At the ML-r2SCAN with HSE06 band edges level, the hydrogen interstitial in tetragonal Sr<sub>12</sub>V<sub>3</sub>B<sub>3</sub>O<sub>40</sub> (I-4, tetragonal) (Δμ at the growth limit of lowest defect ΔH<sub>f</sub>) (remark: further charges may be stable) shows a midgap formation energy of 0.39 eV.
According to ML-r2SCAN with HSE06 band edges, a niobium-on-tellurium substitution in monoclinic TeSeO<sub>4</sub> (Cc, monoclinic) (Δμ at the growth limit of lowest defect ΔH<sub>f</sub>) (remark: further charges may be stable) has a midgap formation energy of 1.77 eV.